These calculated values have been blurred a little, so none is exact

We ran approximate HSE06 hybrid DFT on the O$_{\mathrm{i}}$-P$_{\mathrm{Si}}$ complex in β-Si$_{3}$N$_{4}$ and found that its complex binding energy ((P$_{\mathrm{Si}}$–O$_{\mathrm{i}}$)$^{•}$ from P$_{\mathrm{Si}}^{•}$ + O$_{\mathrm{i}}^{×}$, positive means attraction) is -0.3 eV.
When the Ti$_{\mathrm{Al}}$-C$_{\mathrm{O}}$ complex in sapphire (Al$_{2}$O$_{3}$) is calculated with approximate HSE06 hybrid DFT, the complex binding energy ((C$_{\mathrm{O}}$–Ti$_{\mathrm{Al}}$)$^{×}$ from C$_{\mathrm{O}}$′ + Ti$_{\mathrm{Al}}^{•}$, positive means attraction) is 1.56 eV.